Estimates, from a fitted model

# ML-estimated bandgap [eV]; ML-estimated Young modulus [GPa]; ML-estimated bulk modulus B [GPa]; ML-estimated enthalpy of formation ΔH_f [eV per atom]; ML-estimated volume per atom [Å³]
W2CF8, 2.23 35.7 25.0 -2.21 14.5
In2Bi3IO7, 2.55 83 68 -1.44 17.0
Dy4ScAlS9, 2.31 92 78 -2.14 21
Tl2BaMnTe4, 0.59 32.6 25.3 -0.74 34
PrZnCuS3, 2.09 87 66 -1.40 19.9
BaGa0.01Lu0.99CuTe3, 1.32 52 39.1 -1.36 30
In1.79Ga0.21CuS3.5, 1.56 66 62 -0.67 22
Rb6Ag3Fe3OsCl22, 1.58 23.9 22.1 -1.41 27
Sn7Ga3Ag3Se20, 1.60 40.4 31.4 -0.46 27
Sr6Nb3Co3PdO19, 1.72 189 156 -2.68 12.2
KCdTmTe3, 1.79 33.2 22.5 -1.15 34
RbHgPS4, 3.02 26.1 19.9 -0.69 27
BaLiLaSe3, 2.69 59 42.1 -2.09 28
In0.77Ga0.23C, 1.51 131 95 0.51 15.8
Li2AlInTe4, 2.11 32.0 29.7 -0.76 31
V4Cr1.9La0.1O13, 2.25 88 56 -2.36 13.9